Estimated by a model fitted to DFT

4H-carborundum, Si-site Cl complexed with C-site Ti (Cl_Si–Ti_C) by estimated HSE (remark: shallow levels aren't counted) => triple acceptor level (2-/3-) above E_v 3.12 eV
monoclinic hafnium(IV) oxide in P21/c, Hf-site In complexed with Hf-site Nb (In_Hf–Nb_Hf) by ML-HSE => pair binding energy (> 0 is attractive) for In_Hf[-] + Nb_Hf[+] ⇌ (In_Hf–Nb_Hf)[0] 0.34 eV